Estimated by a model fitted to DFT

film of bcc Mo(110) on trigonal BeF2(10-10) by ML-predicted r2SCAN+rVV10 (remark: this method failed a lab check: work of separation) -> interfacial work of separation 0.79 J/m²